{"compound": "orthorhombic Al5Co6B10Ir4", "space_group": "Cmmm, No. 65", "method": "ML-r²SCAN", "shear modulus [GPa]": 117}
{"compound": "orthorhombic zirconium nickel silicide (ZrNi5Si2)", "space_group": "Immm, No. 71", "method": "ML-r²SCAN", "shear modulus [GPa]": 91}